Task: estimate the ML-r2SCAN result for the neutral Si vacancy in Ga₃Hf₂Si (space group P1) (Si-rich conditions).
Answer: defect formation energy 1.74 eV

Q: What does ML-r2SCAN+rVV10 give for the neutral Cu vacancy in Cu₂KTe₂ (space group I4/mmm) (Cu-rich conditions)?
A: The defect formation energy is 0.24 eV.

Task: estimate the ML-HSE06 result for Y substituting for Ba in Sr₃Ba₃Sb₂N₂ (space group P6₃/mmc) (remark: further charges may be stable).
Answer: E(+1/0) - E_VBM 1.36 eV

Task: estimate the ML-HSE06 result for amorphous SiO₂-Al₂O₃-TiO₂ (22 mol% Al₂O₃ and 12.2 mol% TiO₂, balance SiO₂) (remark: a learned potential made the glass).
Answer: estimated band gap Eg including band-tail states 4.52 eV

Q: What does ML-HSE06 + SOC give for the junction between Ge and GaAsSb (Sb content 68.75%) on a (001) GaSb substrate (remark: this method failed a lab check)?
A: The Ec(GaAs₀.₃₁₂₅Sb₀.₆₈₇₅) - Ec(Ge) is 0.46 eV.

Task: estimate the ML-r2SCAN+rVV10 result for Al₂PdLa₆ (space group P-62m).
Answer: incompressibility 43.1 GPa

Q: What does ML-r2SCAN+rVV10 give for AlB2-type YSi₂(11-20) deposited on cubic BaSnO₃(100) (remark: this method failed a lab check)?
A: The work of separation per unit area is 1.88 J/m^2.

Q: What does ML-PBEsol + SOC give for Cr₃Te₉Mo₂Se₆ (space group P2₁/m)?
A: The ρ(300 K) is 143 μΩ-cm.

Q: What does ML-HSE06 + SOC give for In0.4375Ga0.5625As/InAs0.5P0.5 on In0.3125Ga0.6875As(001) (remark: this method failed a lab check)?
A: The Ec(InAs₀.₅P₀.₅) - Ec(In₀.₄₃₇₅Ga₀.₅₆₂₅As) is 0.02 eV.

Task: estimate the ML-r2SCAN with HSE06 band edges result for Ta2AlC on ZnS(001) (remark: this method failed a lab check).
Answer: Schottky barrier Φn 0.95 eV

Task: estimate the ML-r2SCAN with HSE06's shift result for amorphous Si69B25Ba6 oxynitride with 25% N (remark: a learned potential made the glass; this method failed a lab check).
Answer: estimated Tauc gap 5.52 eV

Q: What does ML-r2SCAN give for amorphous Si₀.₆₅B₀.₃₅OxNy (N/(N+O) = 0.59) (remark: a learned potential made the glass)?
A: The static dielectric constant is 5.79.

Task: estimate the ML-RPBE result for a (101) slab of Au₂AgPd₃ (space group Cmmm).
Answer: RPBE ΔE_ads(*N) 1.36 eV

Task: estimate the ML-PBEsol result for Mo₂BiS₂ (space group P2₁/m).
Answer: ρ(300 K) 81 μΩ-cm

Task: estimate the ML-r2SCAN with HSE06 band edges result for the F vacancy in HfKS₂F (space group P2₁/m) (at the allowed chemical potentials that minimize its formation energy) (remark: further charges may be stable).
Answer: defect formation enthalpy with the Fermi energy at midgap -0.25 eV

Q: What does ML-r2SCAN+rVV10 give for BiK₃Cl₆ (space group P2₁/c)?
A: The hole effective mass is 7.6 m₀.

Task: estimate the ML-r2SCAN result for CdTeO2F2 (space group I41md).
Answer: hole effective mass 2.94 m₀

Q: What does ML-r2SCAN give for Co₅₉P₁₅Zr₂₆ glass (remark: a learned potential made the glass)?
A: The ΔEf is -0.36 eV atom⁻¹.

Q: What does ML-r2SCAN give for amorphous Si77La21Y2 oxynitride with 24% N (remark: a learned potential made the glass)?
A: The formation energy E_f is -2.60 eV atom⁻¹.

Task: estimate the ML-r2SCAN+U result for a (110) slab of Hg₅O₈ (space group C2/m).
Answer: surface energy 0.33 J/m^2

Q: What does ML-r2SCAN give for InSr₂BaN (space group P4/mmm)?
A: The ρ(300 K) is 83 μΩ-cm.

Q: What does ML-r2SCAN with HSE06 band edges give for the ZrVSi/Ge(001) interface (remark: this method failed a lab check)?
A: The Schottky barrier Φn is 0.45 eV.

Q: What does ML-r2SCAN+rVV10 with HSE06 band edges give for K(110) bonded to X1 oxyorthosilicate-type La₂SiO₅(−101)?
A: The Schottky barrier Φn is 1.44 eV.

Q: What does ML-r2SCAN+rVV10 give for SnZrK₂Se₄ (space group P2/m)?
A: The estimated bandgap energy is 0.03 eV.

Task: estimate the ML-r2SCAN+rVV10 result for amorphous Sb36Si17Te47 (remark: a learned potential made the glass).
Answer: ΔEf 0.06 eV atom⁻¹

Task: estimate the ML-r2SCAN result for Ga₂AuLiO₄ (space group P-3m1).
Answer: total (electronic + ionic) dielectric constant 12.1

Task: estimate the ML-r2SCAN with HSE06 band edges result for the ZrCr₂/Ge(111) interface (remark: this method failed a lab check).
Answer: Schottky barrier Φn 0.45 eV

Task: estimate the ML-r2SCAN with HSE06's shift result for amorphous Nb₀.₆₈Ta₀.₃₂O₂.₅ (remark: a learned potential made the glass; this method failed a lab check).
Answer: estimated Tauc gap 4.22 eV

Q: What does ML-r2SCAN with HSE06 band edges give for a H interstitial defect in BaGeTeO₆ (space group P-6c2) (at the allowed chemical potentials that minimize its formation energy) (remark: further charges may be stable)?
A: The defect formation enthalpy with the Fermi energy at midgap is 0.31 eV.

Task: estimate the ML-r2SCAN+U result for MnPbSiO₅ (space group Pbam).
Answer: E_f -2.20 eV atom⁻¹

Q: What does ML-r2SCAN give for Sc12Ni6Sn (space group Im-3)?
A: The free-carrier plasma frequency is 1.61 eV.

Task: estimate the ML-r2SCAN result for KLiSe (space group Fddd).
Answer: electronic part of the relative permittivity (εel) 3.57